Machine-learning estimates, not calculations

[surrogate r2SCAN+rVV10] Pm-3m NiAl(111) on I4/mmm Ba2ZrO4(001) (remark: this method failed a lab check: work of separation): interfacial work of separation = 1.11 J m⁻²
[surrogate r2SCAN+rVV10] Ge(110) on an ErAuSn(110) substrate: interfacial work of separation = 1.97 J m⁻²